Values estimated by a neural network for real and hypothetical materials.

## OsAsP (Pmn2₁), Er_Os, in the growth that favours it most
ML-r2SCAN+rVV10 with HSE06 band edges results
remark: further charges may be stable
energy of defect formation with the Fermi level at the gap centre: 4.03 eV

## GaAlN₂ (P3m1), Hᵢ, in the growth that favours it most
ML-r2SCAN with HSE06 band edges results
remark: further charges may be stable
energy of defect formation with the Fermi level at the gap centre: 2.20 eV